# Machine-learning estimates for real and hypothetical materials

Y3W7B2 (No. 63) by ML-r²SCAN => reflectance (450 nm) 52.4 %
Ba2Pt3AuSb4 (P-4m2) by ML-r²SCAN => reflectance (450 nm) 40.9 %
ordered CuGa0.25In0.75 (No. 146) by ML-r²SCAN => reflectance (450 nm) 75.1 %
V8Al3 (No. 71) by ML-r²SCAN => reflectance (450 nm) 55.2 %
Y2HfTi3N6 (C2/m) by ML-r²SCAN => reflectance (450 nm) 15.9 %
Ba15NiSb2Pb9 (No. 162) by ML-r²SCAN => reflectance (450 nm) 43.0 %
Ta10Bi2PtPb2Se18 (No. 139) by ML-r²SCAN+rVV10 => reflectance (450 nm) 37.8 %
ScV6Ge6 (No. 191) by ML-r²SCAN => reflectance (450 nm) 43.7 %
HgIn2Bi2 (No. 12) by ML-r²SCAN+rVV10 => reflectance (450 nm) 77.8 %
Mo2Ni3Rh3 (No. 47) by ML-r²SCAN => reflectance (450 nm) 69.7 %
Mo3Fe8Ir (No. 156) by ML-r²SCAN => reflectance (450 nm) 58.4 %
Y5Zn3PtWAu (No. 123) by ML-r²SCAN => reflectance (450 nm) 46.6 %
ScHf2Pd4Si4 (No. 71) by ML-r²SCAN => reflectance (450 nm) 47.4 %
Li2BaPb3 (No. 191) by ML-r²SCAN => reflectance (450 nm) 51.4 %
La2RhZnCr (No. 11) by ML-r²SCAN => reflectance (450 nm) 52.6 %
BaPt4Zn6 (No. 187) by ML-r²SCAN => reflectance (450 nm) 55.5 %